Estimated by a model fitted to DFT

* cubic iron rhodium (110)/tetragonal TiAlN2(001) [rock salt (100)]: ML-predicted r²SCAN+rVV10 work of separation 2.93 J m⁻²
* C15 NdMg2(110)/trigonal platinum disulfide (0001): ML-predicted r²SCAN+rVV10 (remark: this method failed a lab check: work of separation) work of separation 2.11 J m⁻²
* tetragonal molybdenum disilicide (101)/hexagonal tantalum disilicide (0001): ML-predicted r²SCAN+rVV10 work of separation 3.38 J m⁻²
* Pbam Ti9Se2(100) on Fm-3m Al(100): ML-predicted r²SCAN+rVV10 work of separation 3.51 J m⁻²